CaZnGe₂P₄ (C2/m)
functional: ML-DFT-r2SCAN
electron Fröhlich coupling constant: 0.4

NbWReS6 (P21)
functional: ML-r2SCAN+rVV10 and r2SCAN
electron Fröhlich coupling constant: 0.024

Cr₄I₂O₁₅ (P1)
functional: ML-r2SCAN+rVV10 and r2SCAN
electron Fröhlich coupling constant: 4

Ac₂RuO₅ (actinium ruthenium oxide) (Fm3̄m)
functional: ML-DFT-r2SCAN
electron Fröhlich coupling constant: 3.5

Hf3Zr6SiTe3O17 (P21/m)
functional: ML-DFT-r2SCAN
electron Fröhlich coupling constant: 2.5

UTiTa₂O₁₀ (uranium titanium tantalum oxide) (Pmc2₁)
functional: ML-DFT-r2SCAN
electron Fröhlich coupling constant: 10

Rb₂Hg₆Se₂S₁₁ (Cm)
functional: ML-r2SCAN+rVV10 and r2SCAN
electron Fröhlich coupling constant: 1.9

Sr₃CaH₁₆N₈ (P2/c)
functional: ML-DFT-r2SCAN
electron Fröhlich coupling constant: 3.1

Li₂GdScF₈ (lithium gadolinium scandium fluoride) (I4̄)
functional: ML-DFT-r2SCAN
electron Fröhlich coupling constant: 21

Sr₅P₂O₂ (Ima2)
functional: ML-r2SCAN+rVV10 and r2SCAN
electron Fröhlich coupling constant: 1.3

Ca₇Al₇Te₁₀S₁₀ (R32)
functional: ML-r2SCAN+rVV10 and r2SCAN
electron Fröhlich coupling constant: 2.2

diphosphorus pentoxide (C2/c)
functional: ML-r2SCAN+rVV10 and r2SCAN
electron Fröhlich coupling constant: 1.8

BaGaAgO₃ (barium gallium silver oxide) (P2₁/m)
functional: ML-DFT-r2SCAN
electron Fröhlich coupling constant: 2.0

HgBeSe₂ (mercury beryllium selenide) (Pna2₁)
functional: ML-DFT-r2SCAN
electron Fröhlich coupling constant: 0.6

Li₂In₂SiO₆ (Cc)
functional: ML-DFT-r2SCAN
electron Fröhlich coupling constant: 1.9

Ra3Tm2TeO9 (P63mc)
functional: ML-DFT-r2SCAN
electron Fröhlich coupling constant: 2.4

SrCeMgZrP₄ (Pm)
functional: ML-r2SCAN+rVV10 and r2SCAN
electron Fröhlich coupling constant: 0.9

CuIn₃P₂Se₂ (P4̄m2)
functional: ML-DFT-r2SCAN
electron Fröhlich coupling constant: 0.10

Ba₃PbV₄O₁₄ (barium lead vanadium oxide) (P1̄)
functional: ML-DFT-r2SCAN
electron Fröhlich coupling constant: 11

CaSbF5 (Pbcm)
functional: ML-DFT-r2SCAN
electron Fröhlich coupling constant: 5

zinc indate (Imma)
functional: ML-DFT-r2SCAN
electron Fröhlich coupling constant: 1.0

Li₂SrGeS₄ (I4̄2m)
functional: ML-DFT-r2SCAN
electron Fröhlich coupling constant: 1.5

Sr2TiSnO6 (Fm-3m)
functional: ML-DFT-r2SCAN
electron Fröhlich coupling constant: 4

KYP4S12 (P21)
functional: ML-DFT-r2SCAN
electron Fröhlich coupling constant: 3.4